Estimates only: a machine-learned model predicted what each named method would give, and no value below is a calculation or measurement. Some random noise has been added.

Going by ML-predicted HSE06, the neutral binding energy (referenced to the two isolated neutral defects, positive if pairing is favoured) for 3C-SiC with the Mg_Si substitutional defect sitting right next to an interstitial C atom should be 1.38 eV.
For interstitial Pd as a nearest neighbour of an interstitial O atom in AlN (P63mc), the ML-predicted HSE06 pairing energy (isolated neutral defects minus neutral pair, positive if bound) is 3.2 eV.
For a single F atom replacing Se with N at an interstitial site as its nearest neighbour in zinc-blende ZnSe, we find the ML-predicted HSE06 pair binding energy (energy of the isolated neutral defects minus that of the neutral pair) to be 2.6 eV.
With ML-predicted HSE06, the binding energy (neutral pair relative to its separate neutral parts, positive if bound) for the 1NN complex of Te on the O sublattice with Ru at a site normally held by Ce in fluorite CeO2 is 4.8 eV.
When substitutional Bi on the O site paired with the As_O substitutional defect at nearest-neighbour distance in wurtzite BeO is treated with ML-predicted HSE06, the pair binding strength (energy by which the neutral pair lies below its separate neutral constituents) is 1.9 eV.
The ML-predicted HSE06 prediction for the pairwise binding energy of substitutional Bi on the O site next to an interstitial F atom in Sc2O3 (remark: all defects neutral) is 2.0 eV.
The ML-predicted HSE06 defect-defect binding energy for a single Co atom replacing Cu directly beside interstitial F in cuprite Cu2O (remark: all defects neutral) is 2.1 eV.
For Mo on the W sublattice immediately neighbouring the H adatom in monolayer WSe2, the pair stabilization energy (energy saved by combining two neutral defects into a neutral complex) at the ML-predicted HSE06 level of theory is 1.6 eV.
The neutral-pair binding energy (positive when the pair is more stable than its separate neutral parts) obtained with ML-predicted HSE06 for Sb on the Sn sublattice in the first coordination shell of a single Zn interstitial in SnO is 0.2 eV.
ML-predicted HSE06 predicts the binding energy for Co substituting for Al as a nearest neighbour of the Au interstitial in Al2O3 (R-3c) (remark: all defects neutral) to be about 1.25 eV.
ML-predicted HSE06 | the Bi_O substitutional defect in the first coordination shell of the Cl_i defect in Y2O3 (Ia-3) | neutral-pair binding energy (positive when the pair is more stable than its separate neutral parts) | about 2.29 eV
System: a pair of adjacent defects in SnO (P4/nmm) comprising an interstitial Co atom and substitutional B on the Sn site; functional: ML-predicted HSE06; neutral binding energy (referenced to the two isolated neutral defects, positive if pairing is favoured): 0.0 eV.
